Output of a DFT surrogate for materials that may not exist (not first-principles results)

Compound, Space group, Method, Result
In5ZnHf7, R-3m, ML-DFT (r2SCAN), average sound velocity 2.54 km s⁻¹
Au12H12FN5O3, P-1, ML-hybrid DFT (HSE06), predicted E_gap with SO coupling 1.43 eV